Estimated by a model fitted to DFT

According to ML-estimated r2SCAN+rVV10, Immm V3B4(001) on P-3m1 Ta2C(01-11) has a work of separation of 5.4 J/m².
According to ML-estimated r2SCAN+rVV10, tetragonal NbAs(001) covered by D8m W₅Si₃(100) has a work of separation of 4.4 J/m².
According to ML-estimated r2SCAN+rVV10, orthorhombic Gd₃GaO₆(110) covered by orthorhombic Ti₃B₄(001) (remark: this method failed a lab check: work of separation) has a work of separation of 1.7 J/m².
According to ML-estimated r2SCAN+rVV10, Na(110) on Mo2B(101) (CuAl2 structure) (remark: this method has passed no lab check, and failed one on pairs that react) has a work of separation of 1.5 J/m².
At the ML-estimated r2SCAN+rVV10 level, quartz-type AlAsO₄(0001) covered by antifluorite K₂S(111) shows a work of separation of 1.1 J/m².
According to ML-estimated r2SCAN+rVV10, Pa-3 PdAs2(110) on P21/c Co2Al9(001) has a work of separation of 2.3 J/m².
At the ML-estimated r2SCAN+rVV10 level, Fm-3m Rb2Te(111) on Pmc21 AlGaN2(010) [wurtzite (10-10)] shows a work of separation of 0.8 J/m².
At the ML-estimated r2SCAN+rVV10 level, I4/mmm Y2BiO2(001) on P21/m ZrSe3(001) (remark: this method failed a lab check: work of separation) shows a work of separation of 2.3 J/m².
According to ML-estimated r2SCAN+rVV10, rhombohedral TlBiTe₂(101̄4) covered by hexagonal BeO(112̄0) has a work of separation of 0.4 J/m².
According to ML-estimated r2SCAN+rVV10, cubic ScPd₃(100) covered by TiSi₂(111) (Fddd) has a work of separation of 3.6 J/m².
At the ML-estimated r2SCAN+rVV10 level, Pm-3m AuZn(100) on P-62m TaN(11-20) shows a work of separation of 2 J/m².
According to ML-estimated r2SCAN+rVV10, I41/amd Sn(100) on P-4m2 InGaP2(112) [zincblende (110)] (remark: this method failed a lab check: work of separation) has a work of separation of 0.8 J/m².
At the ML-estimated r2SCAN+rVV10 level, tetragonal Ti₅Te₄(110) covered by cubic TbHg(110) shows a work of separation of 1.4 J/m².
At the ML-estimated r2SCAN+rVV10 level, fcc Cu(110) covered by tetragonal Sn(110) shows a work of separation of 2.3 J/m².
At the ML-estimated r2SCAN+rVV10 level, cubic PbTe(110) covered by body-centered cubic V(100) (remark: this method failed a lab check: work of separation) shows a work of separation of 1.9 J/m².
According to ML-estimated r2SCAN+rVV10, face-centered cubic Pt(111) covered by bct In(001) has a work of separation of 3.2 J/m².
At the ML-estimated r2SCAN+rVV10 level, orthorhombic BaAg₂(011) covered by hexagonal Pt₂B(0001) shows a work of separation of 2.3 J/m².
At the ML-estimated r2SCAN+rVV10 level, I41md NbP(101) on Pm-3m LaPd3(100) shows a work of separation of 3.4 J/m².
According to ML-estimated r2SCAN+rVV10, B3 BeTe(100) covered by cubic Rb₃AuO(100) has a work of separation of 1.2 J/m².
At the ML-estimated r2SCAN+rVV10 level, Fddd TiGe2(010) on I4/mmm MoSi2(101) shows a work of separation of 2.6 J/m².
At the ML-estimated r2SCAN+rVV10 level, TaN(101̄0) (P6̄m2) covered by cubic Ir(100) shows a work of separation of 3.3 J/m².
According to ML-estimated r2SCAN+rVV10, Pa-3 PtAs2(100) on Fm-3m KCl(100) has a work of separation of 0.2 J/m².
At the ML-estimated r2SCAN+rVV10 level, Pm-3m CoAl(110) on R-3c AlF3(10-14) (remark: this method failed a lab check: work of separation) shows a work of separation of 0.6 J/m².
According to ML-estimated r2SCAN+rVV10, monoclinic MoO₂(010) covered by tetragonal FePt(101) has a work of separation of 1.5 J/m².